This document contains no calculations or measurements, only machine-learned estimates of what each named method would give. Some random noise has been added.

ML-HSE06 predicts the stepwise interstitial binding energy for Si containing an interstitial Zr atom attached to the Ga2V complex (remark: all defects neutral) to be 2.33 eV.
In this work, the pairwise binding energy for rutile TiO2 containing Sc substituting for Ti and interstitial Na as nearest neighbours (remark: all defects neutral) at the ML-HSE06 level is about 3.10 eV.
The table lists the ML-HSE06 binding energy (cost of moving the two defects far apart, all species neutral) for the Ag interstitial in the first coordination shell of the Ag interstitial in SiGe, ordered as zinc blende (the real alloy is random) as about 0.8 eV.
With ML-HSE06, the binding energy for the La_Zn substitutional defect in the first coordination shell of the As-on-Se substitution in ZnSe (F-43m) (remark: all defects neutral) is about 2.2 eV.
As for Sr-ended SrHfO3(101) (orthorhombic perovskite structure) covered first with N at 3/4 monolayer coverage and then with Ta(110) (remark: not checked against measurements), the relaxed film-substrate work of separation with ML-r2SCAN comes out at 1.0 J/m².
Q: What is the ML-r2SCAN segregation energy (dopant energy at the best interface site minus that inside the semiconductor) for the Ti_i defect at the junction of YB2 and Ge(001) (remark: an idealized interface)? A: about -2.50 eV.
Property: interstitial-to-cluster binding energy; system: the complex formed when the Mo_i defect joins the N4V cluster in Si (Fd-3m) (remark: all defects neutral); ML-HSE06 value: 0.1 eV.
Note on a vacancy with one Zn and three S on neighbouring lattice sites in germanium: full dissociation energy (cost of separating the cluster into a vacancy and individual dopants, all neutral) with ML-HSE06 is 7.5 eV.
For the work of separation after relaxation of a layer of Ag(111) on a substrate of Ta-ended tungsten carbide-type TaN(0001) with 1.2e15 atoms/cm² of N sandwiched between them (remark: not checked against measurements), ML-r2SCAN yields 0.4 J/m².
Turning to SiGe containing Mn at an interstitial site and interstitial H as nearest neighbours (remark: all defects neutral), the ML-HSE06 pairwise binding energy amounts to 1.4 eV.
Property: interfacial segregation energy (energy at the preferred interface site, taking the semiconductor interior as zero); system: TiOs on Si(111) with a single Hf interstitial at the interface (remark: an idealized interface); ML-r2SCAN value: -3.59 eV.
Property: total association energy (energy released when the vacancy and all dopants come together, all species neutral); system: the dopant-decorated vacancy InS2V in silicon; ML-HSE06 value: 7.5 eV.
We report the ML-r2SCAN work of separation after relaxation for the K(110)/rock salt-type TiN(110) interface after the addition of 6.2e14 atoms/cm² of F (remark: not checked against measurements) as about 1.4 J/m².
In ML-HSE06, the neutral-pair binding energy (positive when the pair is more stable than its separate neutral parts) associated with an extra Mn atom between lattice sites in the first coordination shell of a single Ta interstitial in SiGe, ordered as zinc blende (the real alloy is random) is about 1.4 eV.
With exchange and correlation described by ML-HSE06, the binding energy for the nearest-neighbour configuration of the Be-on-Si substitution and the Zn_Si substitutional defect in silicon (remark: all defects neutral) is 0.9 eV.
The ML-r2SCAN value of the relaxed work of separation for the NiAl(110)/Y-ended YB2(0001) (aluminium diboride structure) interface after the addition of 8.5 atoms/nm² of Mg (remark: not checked against measurements) is 1.77 J/m2.
For an interface holding 1.3e15 atoms/cm² of C between Pd(111) and HfO2(111) (baddeleyite structure) (remark: not checked against measurements), we find the ML-r2SCAN interfacial work of separation to be 0.0 J/m2.
The table lists the ML-r2SCAN interfacial work of separation (both surfaces relaxed, impurity retained by the one that binds it more strongly) for Au(111) in contact with SnO2(110) (rutile structure) across an interface containing H at an areal density of 3.5 nm^-2 (remark: not checked against measurements) as 0.08 J/m2.
